A fitted model's guesses for materials that may not exist:

When Tm(OH)2F [P21/m, No. 11] is calculated with ML-r2SCAN+rVV10 (remark: 4f levels left out), the rate of change of the band gap with pressure is 33 meV/GPa.
We ran ML-r2SCAN on CaAl2N6 [Fmm2, No. 42] and found that its rate of change of the band gap with pressure is 0 meV/GPa.
We ran ML-r2SCAN+rVV10 on YInSe3 [R3, No. 146] and found that its rate of change of the band gap with pressure is 46 meV/GPa.
We ran ML-r2SCAN on CaCsLiF6 [P-31c, No. 163] and found that its rate of change of the band gap with pressure is -4 meV/GPa.
We ran ML-r2SCAN on Hg2In3TiS8 [R-3m, No. 166] and found that its rate of change of the band gap with pressure is 11 meV/GPa.
When C4H2K2O4 [P21/c] is calculated with ML-r2SCAN+rVV10, the rate of change of the band gap with pressure is -36 meV/GPa.
We ran ML-r2SCAN+U on CuPb3(GeO4)4 [Pm] and found that its rate of change of the band gap with pressure is 18 meV/GPa.
When CsSnON [P-1, No. 2] is calculated with ML-r2SCAN+rVV10, the rate of change of the band gap with pressure is 89 meV/GPa.